Surrogate-model predictions

Within ML-predicted HSE06, the N_C-S_Si complex in 3C-SiC (F-43m) is found to have a complex binding energy with E_F at the conduction band's bottom of 1.24 eV. Within estimated HSE06, Si on Al's site next to interstitial C in wurtzite AlN (P63mc) is found to have a binding energy evaluated at the valence band's top of -2.39 eV. Within ML-HSE06, the Mg_Hf-Be_i complex in polar orthorhombic HfO2 is found to have a binding energy when E_F lies at the host's own trapped hole's level of 0.35 eV. The H interstitial next to one O atom in place of a host As atom in cubic BAs (F-43m) was studied in ML-HSE06, where its binding energy for E_F pinned at mid-gap equals 2.31 eV. C on P's site next to Cl on P's site in zinc-blende InP was studied in ML-HSE06, where its neutral complex dissociation energy equals 1.55 eV. Sc on Si's site next to interstitial C in α-quartz SiO2 was studied in ML-estimated HSE06, where its binding energy for all-neutral constituents equals 3.87 eV. Cu on La's site next to Hf on La's site in A-La2O3 was studied in ML-predicted HSE06, where its binding energy of the complex formed via Cu_La(-2) + Hf_La(+1) → Cu_La–Hf_La(-1) equals 0.59 eV. Within ML-estimated HSE06, an interstitial Cu atom as a nearest neighbour of one Sc atom in place of a host C atom in diamond is found to have a binding energy (positive if they attract) (Sc_C(-1) + Cu_i(0) → Sc_C–Cu_i(-1)) of 1 eV.